Approximate values: calculated results with some random noise added.

Here the transition level above valence band (+1/-1) for the fluorine–germanium complex (F_i–Ge_Si) in 4H-carborundum (P6_3mc, No. 186) is given by approximate DFT-r2SCAN as 0.5 eV.
The work of separation obtained with approximate r2SCAN+rVV10 for an aluminum fluoride (10-14) (R-3c)/silicon(110) (Fd-3m) stack is about 0.86 J/m².
For the interface between cobalt(0001) and zinc blende-structured boron nitride (110), approximate r2SCAN+rVV10 with HSE06 band edges gives the electron barrier as about 3.06 eV.
For the solute-vacancy binding energy (positive if they attract) of diffusion of nickel-site magnesium via nickel vacancies in nickel (Ni), approximate DFT-r2SCAN yields about 0.17 eV.
Applied to Fe in Cu at 450 K, approximate DFT-r2SCAN gives the segregation energy at the deepest site as 0.17 eV.
With approximate PBE0, the binding energy (positive if they attract) (Ge_Y(-1) + N_O(-1) → Ge_Y–N_O(-2)) for the nitrogen–germanium complex (NO–GeY) in bixbyite yttrium sesquioxide is about 0.32 eV.
In the approximate dielectric-dependent hybrid + SOC description of the β-(Al0.375Ga0.625)2O3–β-Al0.75In0.25GaO3 heterointerface grown on β-Al0.75Ga1.25O3(001) (remark: this method failed a lab check: barrier for holes), the hole barrier from the first layer into the second is about -0.2 eV.
In this work, the electron barrier for silicon(111) covered by lutetium monosilicide, with segregated Ga (remark: this method failed its lab check) at the approximate r2SCAN with HSE06 band edges level is 0.7 eV.
For reference, the approximate DFT-HSE06 transition level above valence band (+2/+1) for the vacancy–lanthanum complex (VO–LaZr) in ordered Hf0.5Zr0.5O2 (Pc, No. 7, ordered alloy structure) is 0.58 eV.
Note that the approximate DFT-r2SCAN transition level above valence band (+5/+1) for the nitrogen–aluminum complex (NO–AlZn) in indium gallium zinc oxide (InGaZnO4) (P2/m, No. 10, ordered alloy structure) (remark: Al_Zn–N_O(+5) has rearranged away from the named sites; Al_Zn–N_O(+5) may not be converged; the host may rearrange around Al_Zn–N_O(+5)) is about -0.68 eV.
If approximate r2SCAN+rVV10 is used for Pm-3m LaZn(100) on I4/mcm Fe2B(001), the resulting work of separation is 3.4 J/m².
In approximate DFT-r2SCAN, the free energy of segregation to grain boundaries associated with lithium in molybdenum at 600 K is about -0.5 eV.
According to approximate DFT-HSE06, the top of the highest hop in which the guest moves for diffusion of gallium-site yttrium via gallium vacancies in gallium mononitride (GaN) (3- charge state) equals about 0.4 eV.
As for a potassium zinc fluoride (100) (Pm-3m)/lead chlorofluoride (001) (P4/nmm) stack, the work of separation with approximate r2SCAN+rVV10 comes out at 0.9 J/m².
The predicted shift of the electron barrier for the tin dopant replacing silicon at site 1 of atomic plane 3 (coordinated by 4 Si) at the interface between silicon and amorphous Ti0.50Si0.50, sample 3, using approximate HSE06 + SOC, is about -0.07 eV.
Checked the approximate DFT-HSE06 migration barrier (along [0 0 1]) for C migration by the interstitial mechanism in HfO2 (Pca21, polar orthorhombic, charge -2) and got about 1.76 eV.
